Formula & Space group & Method & Estimated bandgap energy [eV] \\
\hline
In$_{6}$Rh$_{5}$Al & P2/m, No. 10 & ML-r2SCAN meta-GGA & 0.00 \\